These calculated values have been blurred a little, so none is exact

{"compound": "wurtzite GaN", "space_group": "P63mc", "system": "As on N's site next to a vacancy of Ga", "method": "approximate HSE06 hybrid DFT", "remark": "As_N–v_Ga can rearrange into a lower defect", "binding energy Eb (EF at the CBM, positive = bound) [eV]": 1.98}
{"compound": "corundum (Al2O3)", "system": "F–Zr defect pair (F(O)–Zr(Al))", "method": "approximate HSE06 hybrid DFT", "(0/−1) CTL below the CBM [eV]": 1.19}
{"compound": "HfO2", "space_group": "Pca21", "system": "Mg–Y defect pair (Mg(Hf)–Y(Hf))", "method": "approximate HSE06 hybrid DFT", "acceptor ionization energy (0/−1) [eV]": 0.38}
{"compound": "cubic In2O3", "system": "Ti–vacancy defect pair (Ti(In)–V(In))", "method": "approximate HSE06 hybrid DFT", "binding energy Eb ((Ti(In)-V(In)) (q = -2) from Ti(In) (q = +1) + V(In) (q = -3), positive = bound) [eV]": 1.17}
{"compound": "ZrSiO4", "space_group": "I41/amd", "system": "N on O's site next to Y on Zr's site", "method": "approximate HSE06 hybrid DFT", "(−1/−2) CTL above the VBM [eV]": 3.35}
{"compound": "wurtzite AlN", "space_group": "P63mc", "system": "B on Al's site next to Zr on Al's site", "method": "approximate HSE06 hybrid DFT", "binding energy Eb ((B(Al)-Zr(Al)) (q = 0) from B(Al) (q = 0) + Zr(Al) (q = 0), positive = bound) [eV]": 0.61}
{"compound": "monoclinic ZrO2", "system": "interstitial Pd diffusion, charge state 0", "method": "approximate r2SCAN meta-GGA", "migration barrier within the (1 0 0) plane [eV]": 2.11}
{"compound": "quartz (SiO2)", "space_group": "P3221", "system": "Al–Cu defect pair (Al(Si)–Cu(i))", "method": "approximate HSE06 hybrid DFT", "binding energy Eb (neutral defects, positive = bound) [eV]": 6.07}
{"compound": "diamond cubic Si", "system": "As–Si defect pair (As(Si)–Si(i))", "method": "approximate HSE06 hybrid DFT", "remark": "As_Si–Si_i(0) has rearranged away from the named sites", "binding energy Eb (neutral defects, positive = bound) [eV]": 0.88}
{"compound": "beta-Si3N4", "system": "Ge–O defect pair (Ge(Si)–O(N))", "method": "approximate HSE06 hybrid DFT", "remark": "the host may rearrange around O_N(-1)", "binding energy Eb ((Ge(Si)-O(N)) (q = -1) from Ge(Si) (q = 0) + O(N) (q = -1), positive = bound) [eV]": 2.04}
{"compound": "beta-Ga2O3", "space_group": "C2/m", "system": "N–vacancy defect pair (N(O)–V(O))", "method": "approximate HSE06 hybrid DFT", "binding energy Eb (neutral defects, positive = bound) [eV]": 0.25}
{"compound": "rock-salt MgO", "system": "N dopant on an O site (N(O))", "method": "approximate HSE06 hybrid DFT", "donor ionization energy (+1/0) [eV]": 5.06}
{"compound": "4H-SiC", "system": "P–Ti defect pair (P(C)–Ti(Si))", "method": "approximate HSE06 hybrid DFT", "(+1/0) CTL above the VBM [eV]": 2.16}
{"compound": "alpha-SnO", "space_group": "P4/nmm", "system": "Ga–vacancy defect pair (Ga(Sn)–V(O))", "method": "approximate HSE06 hybrid DFT", "binding energy Eb ((Ga(Sn)-V(O)) (q = -1) from Ga(Sn) (q = -1) + V(O) (q = 0), positive = bound) [eV]": 0.06}
{"compound": "cassiterite (SnO2)", "system": "Al–Ta defect pair (Al(Sn)–Ta(Sn))", "method": "approximate HSE06 hybrid DFT", "donor ionization energy (+1/0) [eV]": 2.59}
{"compound": "rhombohedral TaLiO3", "system": "interstitial Au diffusion, charge state +3", "method": "approximate HSE06 hybrid DFT", "E_mig for 3D diffusion [eV]": 1.87}
{"compound": "tetragonal SrTiO3", "space_group": "I4/mcm", "system": "Mg on Ti's site next to Mg on Ti's site", "method": "approximate HSE06 hybrid DFT", "remark": "sensitive to the host's soft mode; the perfect host can distort, which the reference lacks; the host may rearrange around Mg_Ti–Mg_Ti(-2)", "(−2/−4) CTL above the VBM [eV]": 1.16}
{"compound": "hexagonal La2O3", "space_group": "P-3m1", "system": "Zr–H defect pair (Zr(La)–H(i))", "method": "approximate HSE06 hybrid DFT", "binding energy Eb ((Zr(La)-H(i)) (q = -2) from Zr(La) (q = -1) + H(i) (q = -1), positive = bound) [eV]": -0.02}
{"compound": "cubic Sc2O3", "system": "F–H defect pair (F(O)–H(i))", "method": "approximate HSE06 hybrid DFT", "binding energy Eb ((F(O)-H(i)) (q = -2) from F(O) (q = -1) + H(i) (q = -1), positive = bound) [eV]": 0.47}
{"compound": "hexagonal BN", "system": "B–B defect pair (B(N)–B(N))", "method": "approximate HSE06 hybrid DFT", "binding energy Eb ((B(N)-B(N)) (q = -1) from B(N) (q = -1) + B(N) (q = 0), positive = bound) [eV]": 2.84}
{"compound": "ZrHfO4", "space_group": "Pc", "system": "Al–Ti defect pair (Al(Zr)–Ti(Hf)), ordered alloy", "method": "approximate HSE06 hybrid DFT", "(−1/−2) CTL above the VBM [eV]": 3.44}
{"compound": "zinc-blende GaAs", "space_group": "F-43m", "system": "C–vacancy defect pair (C(As)–V(As))", "method": "approximate HSE06 hybrid DFT", "(0/−2) CTL above the VBM [eV]": 0.65}
{"compound": "wurtzite BeO", "system": "interstitial F diffusion, charge state +1", "method": "approximate HSE06 hybrid DFT", "remark": "At the highest saddle the closed shell isn't the lowest electronic state", "E_mig for 3D diffusion [eV]": 3.1}